ML-r2SCAN+rVV10 gives Rh3Bi6Ni4MnTm15 [Pnma] a DOS at the Fermi level of 0.357 per eV per atom.